Values estimated by a neural network for materials that may not exist

1. trigonal SrAg$_2$(CO$_3$)$_2$ in No. 147: ML-r²SCAN+rVV10 (remark: without LO-TO splitting) top optical phonon 1436 cm-1
2. orthorhombic Mg$_2$Si$_3$HgSe$_2$S$_5$ in No. 36: ML-r²SCAN+rVV10 (remark: without LO-TO splitting) top optical phonon 587 cm-1
3. monoclinic Cu$_2$UO$_2$(AsO$_4$)$_2$ in No. 12: ML-r²SCAN (remark: without LO-TO splitting) top optical phonon 940 cm-1
4. triclinic Ba$_2$Ca$_2$Eu$_3$I$_6$F$_8$ in No. 2: ML-r²SCAN (remark: without LO-TO splitting) top optical phonon 341 cm-1
5. tetragonal Bi$_2$Be$_2$GeO$_7$ in No. 113: ML-r²SCAN (remark: without LO-TO splitting) top optical phonon 920 cm-1
6. rhombohedral K$_6$NiCl$_8$ in No. 146: ML-r²SCAN+U+rVV10 (remark: without LO-TO splitting) top optical phonon 237 cm-1
7. monoclinic ordered Cs$_2$Te$_{0.25}$Se$_{0.75}$ in No. 6: ML-r²SCAN (remark: without LO-TO splitting) top optical phonon 133 cm-1
8. Ba3Al2Si2 in Immm: ML-r²SCAN (remark: without LO-TO splitting) top optical phonon 381 cm-1
9. orthorhombic K$_{13}$La$_3$YGa$_3$S$_{17}$ in No. 16: ML-r²SCAN+rVV10 (remark: without LO-TO splitting) top optical phonon 347 cm-1
10. SrLa2B2O7 in I4mm: ML-r²SCAN+U (remark: without LO-TO splitting) top optical phonon 1208 cm-1
11. monoclinic CsMgTcAgF$_8$ in No. 5: ML-r²SCAN (remark: without LO-TO splitting) top optical phonon 596 cm-1
12. AgSr2WO6 in P1: ML-r²SCAN (remark: without LO-TO splitting) top optical phonon 805 cm-1
13. tetragonal ordered ZrTe$_{2.5}$Se$_{2.5}$ in No. 81: ML-r²SCAN+rVV10 (remark: without LO-TO splitting) top optical phonon 259 cm-1
14. rhombohedral SrMn$_4$S$_8$ in No. 166: ML-r²SCAN+rVV10 (remark: without LO-TO splitting) top optical phonon 348 cm-1
15. tetragonal Sr$_2$InO$_3$Br in No. 129: ML-r²SCAN (remark: without LO-TO splitting) top optical phonon 633 cm-1
16. trigonal InCoSbF$_6$ in No. 143: ML-r²SCAN+U+rVV10 (remark: without LO-TO splitting) top optical phonon 482 cm-1
17. tetragonal La$_8$Ge$_5$S in No. 82: ML-r²SCAN (remark: without LO-TO splitting) top optical phonon 182 cm-1
18. monoclinic BaFe$_2$O(BiO$_3$)$_2$ in No. 12: ML-r²SCAN+U (remark: without LO-TO splitting) top optical phonon 737 cm-1
19. tetragonal Ba$_4$TiN$_4$ in No. 87: ML-r²SCAN (remark: without LO-TO splitting) top optical phonon 673 cm-1
20. monoclinic Li$_2$Sb$_2$O$_5$F$_2$ in No. 15: ML-r²SCAN+rVV10 (remark: without LO-TO splitting) top optical phonon 832 cm-1
21. Hf2Pb2AuO7 in Pmna: ML-r²SCAN (remark: without LO-TO splitting) top optical phonon 771 cm-1
22. hexagonal NaNbS$_2$ in No. 194: ML-r²SCAN (remark: without LO-TO splitting) top optical phonon 421 cm-1
23. tetragonal Cs$_2$HgO$_2$ in No. 139: ML-r²SCAN (remark: without LO-TO splitting) top optical phonon 622 cm-1
24. monoclinic TmTeS in No. 11: ML-r²SCAN (remark: without LO-TO splitting) top optical phonon 280 cm-1
25. TlGdMo2O8 in P4/nnc: ML-r²SCAN (remark: without LO-TO splitting) top optical phonon 940 cm-1
26. tetragonal BaCu$_2$SnSe$_3$S in No. 81: ML-r²SCAN+rVV10 (remark: without LO-TO splitting) top optical phonon 318 cm-1
27. tetragonal YHoMnZnAs$_2$O$_2$ in No. 115: ML-r²SCAN (remark: without LO-TO splitting) top optical phonon 486 cm-1
28. rhombohedral CaBi$_7$Te$_7$Pt$_7$ in No. 160: ML-r²SCAN (remark: without LO-TO splitting) top optical phonon 181 cm-1
29. SrAl2ThO6 in P-1: ML-r²SCAN (remark: without LO-TO splitting) top optical phonon 793 cm-1
30. tetragonal Cu$_6$BeSnS$_8$ in No. 121: ML-r²SCAN (remark: without LO-TO splitting) top optical phonon 475 cm-1
31. trigonal Fr$_3$CsSr$_4$C$_4$O$_{12}$F$_4$ in No. 147: ML-r²SCAN (remark: without LO-TO splitting) top optical phonon 1466 cm-1
32. monoclinic Y$_2$Se$_2$S$_5$ in No. 12: ML-r²SCAN+rVV10 (remark: without LO-TO splitting) top optical phonon 411 cm-1